# Learned estimates of DFT results for real and hypothetical materials

formula & symmetry & theory & predicted bandgap [eV] \\
\hline
ScMnAlCr8Cu2S17 & P-1, #2 & ML-HSE06 & 1.36 \\